Estimates from a network trained on simulations for possibly hypothetical materials:

With ML-DFT-r2SCAN, we obtain for orthorhombic TaGe₉ (space group I222) a reflectance at 633 nm of 56.1 %.